Machine-learning estimates, not calculations

compound  space group  case  functional  remark  (+1/0) donor level above the valence band [eV]
IGZO (InGaZnO$_4$)  P2/m  Li incorporated on the Zn sublattice complexed with La incorporated on the In sublattice (Li$_\text{Zn}$–La$_\text{In}$), modeled as an ordered alloy  estimated HSE06  shallow levels aren't counted  0.28
alpha-calcium fluoride  -  Li incorporated on the Ca sublattice complexed with C incorporated on the F sublattice (Li$_\text{Ca}$–C$_\text{F}$)  ML-HSE06  shallow levels aren't counted  4.91